| crystal | space group | theory | Im ε_inter at ħω = 1.5 eV |
|---|---|---|---|
| tetragonal Hf5CMo4 | No. 123 | ML-DFT (r2SCAN) | 17.3 |
| La6Ir2AuTe3 | C2/m | ML-r2SCAN+rVV10 | 6.4 |